Estimates from a network trained on simulations for real and hypothetical materials (not simulated directly):

Calculations on the Hg impurity in Cu at T = 750 K with ML-r2SCAN yield a free energy of segregation to grain boundaries of -0.52 eV.

Calculations on Co in hcp Co at 600 K with ML-r2SCAN yield a free energy of segregation to grain boundaries of -0.10 eV.

Calculations on the Pd impurity in Ta at T = 750 K with ML-r2SCAN yield a free energy of segregation to grain boundaries of -0.52 eV.

With ML-r2SCAN, we obtain for the K impurity in Mo at T = 550 K a free energy of segregation to grain boundaries of -2.29 eV.